# Estimates from a network trained on simulations for real and hypothetical materials (not first-principles results)

With ML-r²SCAN, we obtain for (NH4)2Cd(NH3)2(C2O4)Cl2 (space group No. 2) a clamped-ion permittivity ε_∞ computed with the r2SCAN functional of 2.56.

Calculations on the BeTe (001)–ZrPd3 interface with ML-r²SCAN yield an areal energy density of the interface of 1.10 J/m2.

Calculations on the 3C-SiC (100)–YAs interface with ML-r2SCAN with HSE06 band edges (remark: this method failed a lab check) yield an n-type barrier height of 0.55 eV.

Calculations on amorphous Zr78Ti11Al11 oxide with ML-r2SCAN+rVV10 (remark: a learned potential made the glass) yield a Young's modulus E of 140 GPa.

Calculations on the (02-21) face of NdHf2P3 (space group No. 164) with ML-r²SCAN yield a work function of 3.39 eV.

With ML-r²SCAN, we obtain for the (110) surface of Ir2Be2Zn (space group I4/mmm) a meta-GGA (r2SCAN) adsorption energy for *C of 1.83 eV.

Calculations on SrAgP (space group No. 194) with ML-HSE yield a predicted electronic band gap of 0.87 eV.

With ML-HSE06 with spin–orbit coupling, we obtain for an Al0.375Ga0.625As0.0625Sb0.9375/Hg0.25Mg0.75S0.9375Te0.0625 heterostructure on a (001) InAs0.875Sb0.125 substrate (remark: this method failed a lab check) a conduction band offset (Hg0.25Mg0.75S0.9375Te0.0625 relative to Al0.375Ga0.625As0.0625Sb0.9375) of -0.60 eV.

With ML-r2SCAN on a learned potential's paths, we obtain for Ag migration by the vacancy mechanism in Ag2CdGeTe4 (space group Pmn21) (charge: 1, path: the easiest) a migration barrier E_m of 0.63 eV.

Calculations on CsLiI2 (space group No. 140) with ML-r2SCAN+rVV10 yield a m_h* of 1.58 mₑ.

Calculations on melt-quenched amorphous Ge26Sb45Se18S11 with ML-r2SCAN+D3 (remark: a learned potential made the glass) yield a per-atom formation energy of -0.04 eV atom⁻¹.

With ML-r2SCAN+rVV10, we obtain for Os (0001)/Ta-terminated Ta2AlC (0001) (211 MAX type) (remark: this method failed a lab check) a reversible work per unit area to separate the interface into two free surfaces of 6.36 J/m2.

With ML-r²SCAN, we obtain for Sr5Zn2Al (space group I4/mcm) a shear modulus of 11.7 GPa.

With ML-HSE, we obtain for Bi2MgSnO6 (space group R3) a clamped-ion dielectric permittivity ε(∞) of 4.91.

With ML-r2SCAN+rVV10, we obtain for amorphous Ni94Sr6 oxynitride with 55% N (remark: a learned potential made the glass) an energy of formation ΔE_f of -0.38 eV atom⁻¹.

With ML-r2SCAN with hybrid band edges, we obtain for the interface between a-Tm0.9Mg0.1O1.45 and 4H-SiC (remark: a learned potential made the glass; this method failed a lab check; 4f levels left out) an electron barrier height of -0.01 eV.